1. yttrium aluminum garnet [Ia-3d, No. 230], Mg_Y: ML-DD-RSH-CAM (remark: further charges may be stable) (0/−1) thermodynamic transition level above the valence band edge 2.45 eV
2. SrAu3In3 [Pmmn, No. 59]: ML-DFT (r2SCAN) resistivity ρ at 300 K 23.5 μΩ·cm
3. Sc4Ga3N5 [P-3m1, No. 164]: ML-DFT (PBEsol) modulus of rigidity (G) 95 GPa
4. germanium ditelluride [Cc, No. 9]: ML-DFT (r2SCAN) r2SCAN electronic dielectric constant 10.8